In place of calculations or measurements, all entries below give a machine-learned model's estimate of what the named method would yield. Some random noise has been added.

In this work, the pair dissociation energy (energy needed to split the neutral pair into isolated neutral defects) for GaAs with Re substituting for Ga sitting right next to a single As vacancy at the ML-estimated HSE06 level is about 1.0 eV.
Next is ScIn3 (relaxed from COD 1539387) on SiGe(001) with In on a host lattice site at the interface (remark: an idealized interface), where ML-estimated r2SCAN puts the bulk-to-interface segregation energy at about -1.2 eV.
For interstitial Pt and one Ta atom in an interstitial position side by side in silicon, the ML-estimated HSE06 binding energy (cost of moving the two defects far apart, all species neutral) is 1.1 eV.
Here the work of separation (relaxed, with the impurity staying on whichever surface gives the lower energy) for Cd(0001) on zinc blende-type SiC(110) with O at an areal density of 10.6 nm^-2 where the two meet (remark: not checked against measurements) is given by ML-estimated r2SCAN as 1.02 J/m2.
The ML-estimated HSE06 prediction for the binding energy (cost of moving the two defects far apart, all species neutral) of Na substituting for Ge immediately neighbouring substitutional Sr on the Si site in SiGe is 3.0 eV.
Applied to the Se-on-Si substitution at the interface that SiGe(110) forms with Na (remark: an idealized interface), ML-estimated r2SCAN gives the segregation energy (minimum dopant energy over interface sites minus its energy within the semiconductor) as -2.7 eV.
The short answer is that the ML-estimated HSE06 stepwise interstitial binding energy for the defect in Si made by adding one Li atom in an interstitial position to a vacancy with three C on neighbouring lattice sites (remark: all defects neutral) is 3.2 eV.
For a system consisting of Cu(111) in contact with MgB2(10-11) (aluminium diboride structure) across an interface containing H impurities at 8.9e14 cm⁻² (remark: this method has passed no lab check, and failed one on pairs that react), the ML-estimated r2SCAN+rVV10 relaxed separation work is 1.3 J/m2.
For the dopant segregation energy (positive if the dopant prefers the semiconductor interior to every interface site) of Sb substituting for Si at the interface between IrSn2 and SiGe(001) (remark: an idealized interface), ML-estimated r2SCAN yields -1.0 eV.
ML-estimated r2SCAN puts the segregation energy (dopant energy at the best interface site minus that inside the semiconductor) for H at an interstitial site in the interfacial region of Lu/Si(111) (remark: an idealized interface) at about -1.50 eV.
Density functional theory with ML-estimated HSE06 puts the pair stabilization energy (energy saved by combining two neutral defects into a neutral complex) for the Pt_i defect paired with an extra Ni atom between lattice sites at nearest-neighbour distance in silicon at about 1.17 eV.
With the ML-estimated r2SCAN+rVV10 functional, the work of separation (relaxed separated slabs minus the joined interface, per unit area, with the impurity on its preferred side) for a film of Pd(001) on wolframite-type InTaO4(-111) with 4.2 B atoms per square nanometre at the interface (remark: this method failed a lab check: a work of adhesion's change between two substrates) works out to 1.5 J/m2.
